Mo3Ga(100) on top of Sr2Ru3O10(100) by ML-r2SCAN+rVV10 (remark: this method failed a lab check) → W_sep 3.56 J/m2
ZrMo2(111) on top of Ba4As2O(001) by ML-r2SCAN+rVV10 (remark: this method failed a lab check) → W_sep 1.78 J/m2